Estimates, from a fitted model

For each compound: ML-estimated band gap [electronvolts]; ML-estimated energy of formation [eV/atom]; ML-estimated high-frequency permittivity; ML-estimated Debye temperature [K]
CsInTe6Sn2 | 1.1 -0.47 8 130
Cs4BiO3Se7 | 1.5 -0.93 5.0 130
Ba4Al2O7 | 5.1 -3.25 3.4 330
Sr3Mn2Bi5IO14 | 2.0 -1.85 5.0 270
monoclinic KYSiSe4 (space group P21) | 2.7 -1.42 5.2 200
CsEuPS3 | 2.0 -1.44 4.5 190
rhombohedral Te0.6S0.4 (space group R-3) | 1.2 0.01 14 160
La3EuMg11Sb11 | 0.52 -0.78 12 240
SrBrN | 3.1 -1.49 3.8 220
CuV0.16Cr1.84O4 | 1.6 -1.98 6.2 520
Ca8SnP4O4 | 1.9 -2.08 5.8 400
In2ZnO4 | 3.1 -1.89 3.9 430
Al0.33Ga0.67N | 4.1 -1.03 4.7 690
Zn3B2S6 | 3.4 -0.75 5.1 310
NaLa2NbO6 | 4.0 -3.27 4.2 390
Ca0.9Mn0.1F2 | 8.5 -4.10 2.1 490
InP0.96Sb0.04 | 1.3 -0.34 10 300
NaGa5S8 | 3.4 -1.02 5.0 280
NiAl4Sb4O | 0.52 -0.62 13 260
Cu0.85Ag0.15TeSe2 | 0.79 -0.10 16 200
K3Ag9(PS4)4 | 2.7 -0.52 5.3 210
NdTm3S5.9Se0.1 | 2.3 -2.33 6.5 280
AgCuZrS3 | 1.4 -1.01 9 230
Sr3TeBi2O9 | 2.6 -2.12 4.9 330